Rb2P5Ru5Au2Br13 in P-4m2, #115 by ML-r²SCAN+rVV10 → cohesive energy of the solid 3.67 eV atom⁻¹
CdCeAsN in P4/nmm, #129 by ML-r2SCAN → cohesive energy of the solid 4.24 eV atom⁻¹
Mo2LaLiO8 in P-1, #2 by ML-r2SCAN → cohesive energy of the solid 5.90 eV atom⁻¹
Si2AuGaS4 in I-42m, #121 by ML-r2SCAN → cohesive energy of the solid 3.88 eV atom⁻¹
Pd3La2Si2 in C2/m, #12 by ML-r2SCAN → cohesive energy of the solid 5.09 eV atom⁻¹
Ca4Rh7As6 in Im-3m by ML-r2SCAN → cohesive energy of the solid 4.57 eV atom⁻¹
NpScK2S4 in P2/m, #10 by ML-r²SCAN+rVV10 → cohesive energy of the solid 4.90 eV atom⁻¹
Bi8Sn3Cd3ZnBa in P-6m2, #187 by ML-r2SCAN → cohesive energy of the solid 2.27 eV atom⁻¹
Cs2PuS3 in P21/m by ML-r²SCAN+rVV10 → cohesive energy of the solid 4.14 eV atom⁻¹
Al12Ga7Sr2 in P-6, #174 by ML-r2SCAN → cohesive energy of the solid 3.27 eV atom⁻¹
InNiHgPAu3 in P-6m2 by ML-r²SCAN+rVV10 → cohesive energy of the solid 3.30 eV atom⁻¹
SmCN2Cl in P21/m, #11 by ML-r²SCAN+rVV10 → cohesive energy of the solid 6.09 eV atom⁻¹
Hg2Ag2SiTeS4 in P21, #4 by ML-r²SCAN+rVV10 → cohesive energy of the solid 3.01 eV atom⁻¹
Hf4TiZn in Cmmm by ML-r2SCAN → cohesive energy of the solid 5.32 eV atom⁻¹
Zn2Au3 in Fdd2, #43 by ML-r2SCAN → cohesive energy of the solid 2.80 eV atom⁻¹
NbSe4 in C2/c, #15 by ML-r²SCAN+rVV10 → cohesive energy of the solid 4.04 eV atom⁻¹
Zr3CuSi2Se3 in P21/m, #11 by ML-r2SCAN → cohesive energy of the solid 5.32 eV atom⁻¹
AuAgRb2Cl6 in Fm-3m, #225 by ML-r²SCAN+rVV10 → cohesive energy of the solid 2.97 eV atom⁻¹
Fr5PaCoS6 in Cmmm by ML-r²SCAN+rVV10 → cohesive energy of the solid 4.10 eV atom⁻¹
Cu3SrBa2O7 in Pmmm, #47 by ML-r2SCAN → cohesive energy of the solid 4.71 eV atom⁻¹
W2AgNb2Cs2 in R3m, #160 by ML-r2SCAN → cohesive energy of the solid 4.40 eV atom⁻¹
FeMnHoSi2 in I-4m2, #119 by ML-r2SCAN → cohesive energy of the solid 4.93 eV atom⁻¹
Ga2TeSe3S2 in Pc, #7 by ML-r²SCAN+rVV10 → cohesive energy of the solid 3.31 eV atom⁻¹
CaNaK2Cl5 in Cmc21, #36 by ML-r²SCAN+rVV10 → cohesive energy of the solid 3.73 eV atom⁻¹
RhRb4AsCl12 in P4/mmm, #123 by ML-r²SCAN+rVV10 → cohesive energy of the solid 3.08 eV atom⁻¹
InPd5Y2 in Cmcm, #63 by ML-r2SCAN → cohesive energy of the solid 4.77 eV atom⁻¹
InTlRb2F6 in Fm-3m, #225 by ML-r2SCAN → cohesive energy of the solid 3.82 eV atom⁻¹
orthorhombic AgCsCl2 by ML-r²SCAN+rVV10 → cohesive energy of the solid 3.17 eV atom⁻¹
AlCo8Ta7Ge8 in F-43m, #216 by ML-r2SCAN → cohesive energy of the solid 5.77 eV atom⁻¹
Ni4VHf in C2/m, #12 by ML-r2SCAN → cohesive energy of the solid 5.23 eV atom⁻¹
Mn7InP24W32 in Pmn21 by ML-r2SCAN → cohesive energy of the solid 6.05 eV atom⁻¹
AlMoTi3 in P1, #1 by ML-r2SCAN → cohesive energy of the solid 4.88 eV atom⁻¹